ML-DFT (r2SCAN) gives K2PtF6 in Fm-3m a predicted dE_g/d ln V of 0.2 eV.
ML-r²SCAN+rVV10 gives MoNBr3 in P-1 a predicted dE_g/d ln V of 1.0 eV.
ML-r²SCAN+rVV10 gives CsIrICl3 in Ama2, orthorhombic a predicted dE_g/d ln V of 0.3 eV.
ML-r²SCAN+rVV10 gives Sr6In2Sn3TeS14 in P1, triclinic a predicted dE_g/d ln V of -1.0 eV.
ML-r²SCAN+rVV10 gives ZnFe2Se4 in P-42m a predicted dE_g/d ln V of 1.6 eV.
ML-DFT (r2SCAN) gives Ba4NaAl2BO9 in Ama2 a predicted dE_g/d ln V of -4.1 eV.
ML-r²SCAN+rVV10 gives LiPaGeS4 in Imma, orthorhombic a predicted dE_g/d ln V of 2.1 eV.
ML-DFT (r2SCAN) gives Ba3TiMoO8 in R3m, rhombohedral a predicted dE_g/d ln V of 0.5 eV.